Predictions of a model fitted to DFT for materials that may not exist.

According to ML-r2SCAN+rVV10, SnIn₄Se₇ (space group Pc) (remark: without LO-TO splitting) has an ω_max(Γ) of 241 cm^-1.
According to ML-HSE06+D3, C₃₀H₁₀O₂Ir₁₀S₁₂ (space group P1̄) has a predicted band gap of 0.8 eV.
At the ML-r2SCAN+rVV10 level, the WMgBa₂O₆(110) surface (space group Fm3̄m) shows an ionization potential (IP) of 5.7 eV.
According to ML-r2SCAN, H15C18BrO6 (space group P-43m) has a formation energy per atom of -0.2 eV/atom.
At the ML-r2SCAN level, Mo₂Cu₂O₅ (space group P1̄) (remark: without LO-TO splitting) shows an ω_max(Γ) of 716 cm^-1.
At the ML-r2SCAN+U level, CdGa2O4 (space group Fd-3m) shows a me* of 0.23 m_0.
According to ML-r2SCAN+rVV10 with HSE06 band edges, C2/m MgV₂O₆(001) on I4̄2m Zr₃GeO₈(001) has a valence band offset ΔEv (positive if lower in Zr₃GeO₈) of 0.1 eV.
According to ML-r2SCAN, Zn6Ag3Ge8Pt9 (space group Immm) has a bulk modulus B0 of 137 GPa.
According to ML-r2SCAN, a-Se₇₉Si₇Ta₇Te₇ (remark: a learned potential made the glass) has a dielectric constant κ (static) of 10.
At the ML-r2SCAN level, a-Hf₀.₈₁Te₀.₁₃B₀.₀₆OxNy (N/(N+O) = 0.29) (remark: a learned potential made the glass) shows a dielectric constant κ (static) of 22.
According to ML-r2SCAN+rVV10, Pnma SrHfO₃(010)/Pnma CsPbBr₃(010) (remark: this method failed a lab check) has an ideal work of separation of 1.1 J/m^2.
According to ML-r2SCAN, the TaAcLaCaO₅N(100) surface (space group Imm2) has an ionization potential (IP) of 4.2 eV.
At the ML model of a learned potential level, a-Ge₁₅Sb₁₅Te₇₀ shows a specific mass of 5.7 g cm⁻³.
At the ML-r2SCAN with HSE06 band edges level, silicon substituting for aluminum in Al₅C₃N (space group P6₃/mmc) (remark: further charges may be stable) shows a (1+/0) thermodynamic transition level above the valence band edge of 2.3 eV.
According to ML-HSE06, Al₆Ti₂NaP₃O₂₁ (space group P2₁) has a predicted band gap of 5.0 eV.
According to ML-r2SCAN with HSE06 band edges, B on Sn's site in BaCu2SnS4 (space group P3121) (in the growth that favours it most) (remark: further charges may be stable) has a formation energy (EF = Eg/2) of 0.7 eV.
At the ML-HSE06 level, the (011) surface of SrCrP2O7 (space group P-1) (from the bulk band edges) shows an ionization potential (IP) of 5.5 eV.
According to ML-r2SCAN, Li₁₂Ca₃Si₂Bi₄ (space group R3̄m) has a high-frequency dielectric constant ε∞ of 11.
At the ML-r2SCAN level, a-Hf₀.₈₁La₀.₁₉OxNy (N/(N+O) = 0.1) (remark: a learned potential made the glass) shows a dielectric constant κ (static) of 21.
At the ML-HSE06 level, PdFeCo₂O₆ (space group R3) shows a predicted band gap of 2.0 eV.
According to ML-HSE06, Zr₂PtO₆ (space group P1̄) has a high-frequency dielectric constant ε∞ of 5.3.
According to ML-r2SCAN+rVV10, VSi-terminated V₃Si(001) covered by CuAu(101) (remark: this method failed a lab check) has an ideal work of separation of 3.4 J/m^2.
At the ML-HSE06 level, La₂Na₂RbSbTe₃Se₃ (space group Cm) shows a predicted band gap of 2.1 eV.
At the ML-HSE06 level, RhAlS (space group Pca21) shows a high-frequency dielectric constant ε∞ of 17.
At the ML-r2SCAN with HSE06 band edges level, Ir on c-BN(110) (remark: this method failed a lab check) shows an n-type barrier height of 3.3 eV.
According to an ML model of a dielectric-dependent hybrid+SOC, the β-(AlₓGa₁₋ₓ)₂O₃ (x = 0.375)–β-(AlₓGa₁₋ₓ)₂O₃ (x = 0.625) heterointerface, coherently strained to (010)-oriented β-Al₀.₂₅In₀.₂₅Ga₁.₅O₃ (remark: this method failed a lab check) has a valence band offset ΔEv (positive if lower in β-Al₁.₂₅Ga₀.₇₅O₃) of 0.1 eV.
At the ML-HSE06 level, BH₃O₃ (space group P2₁/c) shows a predicted band gap of 8.2 eV.
According to ML-HSE06, SnAuZr (space group F4̄3m) has a predicted band gap of 0.0 eV.
According to ML-r2SCAN, Ba2LuPaO6 (space group Fm-3m) has a modulus of rigidity (G) of 68 GPa.
According to ML-r2SCAN+rVV10 with HSE06 band edges, the As(0001)–1L-InSe interface (remark: this method failed a lab check) has an n-type barrier height of 0.5 eV.
According to ML-r2SCAN, Sc6Zn7Ge6Pt10 (space group P-4m2) has a formation energy per atom of -0.8 eV/atom.
According to ML-r2SCAN, the (110) surface of AgNaPrNbO5 (space group P4/nmm) has a γ_surf of 0.7 J/m^2.